Output of a DFT surrogate

## (310)-oriented orthorhombic HfGe₂O₆ surface in Cmmm
ML-r2SCAN results
surface energy: 1.08 J/m²

## orthorhombic Ta₃Fe₂Si₆Mo in Pmmm
ML-r2SCAN results
formation energy: -0.38 eV per atom

## Ga₂O₃(011̄2) [R3̄c]/TiO₂(100) [P4₂/mnm] junction, fit 3
ML-r2SCAN+rVV10 with HSE06 band edges results
valence offset (film less substrate): -0.96 eV

## SrNi2La2 in I4/mmm
ML-r2SCAN results
shear modulus: 13.2 GPa

## H23C21S8N3 in P-1
ML-r2SCAN+rVV10 results
bulk modulus: 12.2 GPa

## tetragonal AgIn₂AsTe₂ in I4̄m2
ML-r2SCAN results
bulk modulus: 46.1 GPa

## orthorhombic Ca₂NbFe₂WO₁₁ in Cmm2
ML-r2SCAN+U results
remark: without LO-TO splitting
highest zone-center phonon frequency: 856 cm⁻¹

## Ni(001) on anti-CdI2-type Ta₂C(011̄2)
ML-r2SCAN+rVV10 results
remark: this method failed a lab check
work of separation: 4.39 J/m²

## CuAu(101) on SrF2(111) (fluorite structure)
ML-r2SCAN+rVV10 with HSE06 band edges results
electron barrier: 3.95 eV

## MgNd2Se4 in P2/m, (011) surface
ML-r2SCAN+rVV10 results
remark: 4f levels left out
ionization potential: 5.76 eV

## Pt5Ru6Mg in Immm
ML-r2SCAN results
estimated band gap: 0.00 eV

## orthorhombic W₁₃Si₃ in Pmm2
ML-r2SCAN results
formation energy: -0.06 eV per atom

## YN(100) [Fm3̄m]/InSe(0001) [R3m] junction
ML-r2SCAN+rVV10 with HSE06 band edges results
valence offset (film less substrate): 1.11 eV

## BaSnO₃/Ca₀.₅Pb₀.₅SnO₃ heterojunction, pseudomorphic on SrSnO₃(001)
an ML model of a dielectric-dependent hybrid with spin–orbit coupling results
remark: this method failed a lab check
hole barrier from the first layer into the second: -1.30 eV

## rhombohedral Cs₃Zr₇TeBr₂₀ in R3̄c
ML-r2SCAN+rVV10 results
mean electron effective mass: 8.3 electron masses

## (111)-oriented tetragonal Bi₂TaO₆ surface in P4₂/mnm
ML-r2SCAN results
work function: 5.63 eV

## tetragonal SrCaSc₂Sb₂S₂ in I4/mmm, Vac_Sr⁰ defect, Sr-rich
ML-r2SCAN results
formation energy: 3.59 eV

## Pt(111) on anti-CdI2-type Ta₂C(011̄1)
ML-r2SCAN+rVV10 results
remark: this method failed a lab check
work of separation: 4.80 J/m²

## tetragonal Be₄ZrN₄ in I4/m, Vac_Zr⁰ defect, Zr-rich
ML-r2SCAN results
formation energy: 9.06 eV

## cubic ZnBe₃Se₄ in P4̄3m, Fe_Zn defect
ML-HSE06 results
remark: further charges may be stable
transition level above valence band (0/-1): 2.73 eV

## (301)-oriented tetragonal Nd₄ZnS₃ surface in I4/mmm
ML-r2SCAN results
surface energy: 0.81 J/m²

## MgSe in Fm-3m, Br on Se's site
ML-HSE06 results
remark: further charges may be stable
transition level above valence band (+1/0): 2.64 eV

## monoclinic Pd₃Au₂Sn₂ in C2/m
ML-r2SCAN results
plasma frequency: 5.97 eV

## (105)-oriented tetragonal Sc₄Ag₃N₃ surface in P4/mmm
ML-r2SCAN results
work function: 3.35 eV

## orthorhombic KCaP₃O₉ in Pnma, interstitial K (Kᵢ) diffusion, ion charge: 2, path: the easiest
ML-HSE06 on a learned potential's paths results
migration barrier: 0.83 eV

## monoclinic Zn₄V₂O₉ in P2₁, vanadium self-interstitial, in the growth that favours it most
ML-r2SCAN with HSE06 band edges results
remark: further charges may be stable
formation energy with Fermi level in mid gap: 1.10 eV

## tetragonal MnAu₁₄Al in P4/mmm
ML-r2SCAN results
plasma frequency: 6.35 eV

## P63/mmc Co(0001) on P-4m2 AlInP2(001) [zincblende (100)]
ML-r2SCAN+rVV10 with HSE06 band edges results
remark: this method failed a lab check
electron barrier: 1.06 eV

## (202̄1)-oriented hexagonal Hf₄ZnC₃ surface in P6₃/mmc
ML-r2SCAN results
surface energy: 2.17 J/m²

## La3InSe in P21/c
ML-r2SCAN results
resistivity at 300 K: 206 μΩ cm

## In₀.₇₅Ga₀.₂₅P/In₀.₈₇₅Al₀.₁₂₅As heterojunction, pseudomorphic on InP(001)
ML-HSE06 with spin–orbit coupling results
remark: this method failed a lab check
hole barrier from the first layer into the second: -0.39 eV

## monoclinic RbTaNb₂S₈ in P2/c
ML-HSE06 results
estimated band gap: 1.21 eV